Surrogate-model predictions

| Compound | Method | Remark | Work of separation [J/m²] |
|---|---|---|---|
| P63/mmc Zn(0001) on Fm-3m BaO(100) | surrogate r²SCAN+rVV10 | this method failed a lab check: work of separation | 0.77 |
| tetragonal MnIr (112) deposited on CsCl-type TlCl (100) | surrogate r²SCAN+rVV10 | this method failed a lab check: work of separation | 0.83 |
| tetragonal Hf3Te2 (001) deposited on tetragonal AgYTe2 (001) | surrogate r²SCAN+rVV10 | this method failed a lab check: work of separation | 0.34 |
| cubic VH2 (110) deposited on fcc Au (110) | surrogate r²SCAN+rVV10 | - | 2.46 |